Estimates, from a fitted model

# ML-estimated melting point [K]; ML-estimated average atomic volume [Å³]
ErCoC2, 1961 11.73
Ni3MoO6, 1700 10.37
CuSr, 877 31.3
Sc2Se3, 1813 23.9
NaCuAs, 966 19.60
Ca0.09Sr0.91F2 (#225), 1611 16.02
HfO, 2887 12.10
CuVF6, 773 12.64
HgRu2 (#139), 1532 15.86
CuI2, 649 32.1
NBi3, 688 26.2
Na6Ge3P2O12, 1232 13.22
La2Pb, 1717 34.0
ErZr5 (#11), 1765 24.3
FPbSe3, 719 24.0
Ag(CoRh)2, 1496 13.48
CsV5Te8, 1319 26.7
Cs7Te4, 968 49.9
Ca2Sc, 1061 36.1
CrHg, 1184 17.76
Ba2MoO4 (#15), 1742 15.66
PdBr4 (#14), 416 28.7
Na3HoI6, 833 38.8
P5Al, 1067 18.44
SrZnGeS4, 1311 23.6
Cs6KPd3Cl13, 755 35.8
CsMoClF10, 346 16.56
N7Ge2, 714 12.94
CrAgSCl2, 956 20.3
Cs3YBr6, 1066 42.3
RbBiBr4, 663 36.5
CeLa3O, 1511 28.5